Surrogate-model predictions

- FeNi$_3$(111) deposited on Sc$_2$C(01-11): surrogate r2SCAN+rVV10 work of separation 3.28 J/m²
- HoAs(100) deposited on LiTl(110): surrogate r2SCAN+rVV10 work of separation 0.98 J/m²